Compound  Symmetry  Method  Incompressibility [GPa]
Sr₃Ta₃Cu₃SeS₁₁  R-3  ML-DFT-r2SCAN  35.0
C₂₀H₂₂N₂O₁₀  P-1  ML-r2SCAN+rVV10  16.3
Cu₉SbAs₂  I4/mmm  ML-DFT-PBEsol  130
Ca2IrCu  Amm2  ML-DFT-r2SCAN  55
NaCeTiO4  P4/nmm  ML-r2SCAN+U+rVV10  119
V₂NiRh₃  R-3  ML-DFT-r2SCAN  251
Ti₂TaC₃  Immm  ML-DFT-r2SCAN  293
YCr₆Si₆  Amm2  ML-DFT-r2SCAN  116
Y₈Sr₄MnFe₃O₂₀  Pm  ML-r2SCAN+U  134
ScSrZnIn  F-43m  ML-DFT-r2SCAN  47.7
Mg₅Tc₂  I4/mmm  ML-DFT-r2SCAN  62
Ni5SiC  Cmcm  ML-DFT-r2SCAN  233
SrInBi  I4/mmm  ML-r2SCAN+rVV10  34.1
ZnSr₂TeO₆  C2/c  ML-DFT-r2SCAN  126
Sr₅Bi₆O₁₈  P1  ML-DFT-r2SCAN  109
Pt₁₃Ge₂  P-1  ML-DFT-r2SCAN  232